Output of a DFT surrogate for real and hypothetical materials (not first-principles results):

CuNi14Bi21PtW (P4/mmm) | ML-DFT (r2SCAN) | predicted band gap: 0.00 eV
cubic SrMg(100) on an orthorhombic BaB₂Se₆(001) substrate | ML-r2SCAN+rVV10 with HSE06 band edges (remark: this method failed a lab check) | n-type SBH: 0.77 eV
Sr₂Cu₂ZrSe₅ (C2/m, No. 12), temp. 300 K | ML-DFT (r2SCAN) | isotopically pure lattice thermal conductivity: 1.27 W m-1 K-1
Y₃Zr₃TaTi₂ (I4mm, No. 107) | ML-DFT (r2SCAN) | shear modulus of elasticity: 30.4 GPa
Rb₃AsSe₁₆ (Fd3̄, No. 203), temperature: 300 | ML-r2SCAN+rVV10 | isotopically pure average lattice thermal conductivity at 300 K (r2SCAN, BTE): 0.252 W m-1 K-1
Rh₃YSnSe₂ (R3̄m, No. 166), (0001) surface | an ML model of the study of adsorption in HSE06+D4 (starting from r2SCAN+rVV10's structures) | HSE06+D4 adsorption energy of hydrogen: -0.78 eV
Dy₄Pt₁₃C₄ (Cmmm, No. 65) | ML-DFT (r2SCAN) | bulk modulus B: 198 GPa
TlAlTe₂ (R3̄m, No. 166), (0001) surface | ML-DFT (r2SCAN) | surface formation energy: 0.13 J/m²
P-3m1 Nd2O3(01-11) on R-3m Al4C3(0001) | ML-r2SCAN+rVV10 with HSE06 band edges (remark: 4f levels left out) | valence band offset E_v(Nd₂O₃) − E_v(Al₄C₃): -2.37 eV
melt-quenched amorphous As₀.₃₉Te₀.₃₁Se₀.₁₇Sb₀.₁₃ | ML-r2SCAN+rVV10 (remark: a learned potential made the glass) | E_form: 0.05 eV per atom
HfFeV₂ (Pnma, No. 62) | ML-DFT (r2SCAN) | ħω_p: 1.99 eV
Si0.65625Ge0.34375/Cd0.6875Mg0.3125S on Si(001) | ML-HSE06+SOC (remark: this method failed a lab check) | valence band offset E_v(Si₀.₆₅₆₂₅Ge₀.₃₄₃₇₅) − E_v(Cd₀.₆₈₇₅Mg₀.₃₁₂₅S): 1.61 eV